Formula	Symmetry	Functional	Elastic constant (C33) [GPa]
tetragonal MgY2GeC	P4/mmm	ML-DFT-r2SCAN	207
monoclinic Ge6H6CaCl2N2O	Pc	ML-r²SCAN+rVV10	36
monoclinic FeHf2Ge2	C2/m	ML-DFT-r2SCAN	266
orthorhombic RhCaAsN	Pnma	ML-DFT-r2SCAN	220
MnBe3Zn22Pb2S28	P3m1	ML-r²SCAN and HSE06	126
tetragonal Ni14Cr2LaCaSb2	I4/mmm	ML-DFT-r2SCAN	203
monoclinic CoCa3Sr	P2_1/m	ML-DFT-r2SCAN	29
rhombohedral Zn6Si2GeRh9	R-3	ML-DFT-r2SCAN	337